Output of a DFT surrogate for materials that may not exist (not first-principles results):

We ran ML-r²SCAN on a-SiO₂/(Gd,Ce)O_x/a-HfO₂ (Gd:Ce = 75:25 in the interlayer) (remark: a learned potential made the glass; this method failed a lab check; the HfO2 is largely crystalline) and found that its ΔVt is -0.48 V.